Estimated by a model fitted to DFT

surrogate HSE06 predicts that a complex of Sn at a site normally held by Hf and substitutional N on the O site at nearest-neighbour separation in monoclinic HfO2 (remark: shallow levels aren't counted) has a ε(+3/+2) referenced to the valence band edge of 1.4 eV.

ML-estimated HSE06 predicts that one Pd atom in place of a host Si atom adjacent to interstitial Na in 3C-SiC (remark: shallow levels aren't counted) has a 0/-1 charge-state transition energy above the VBM of 1.4 eV.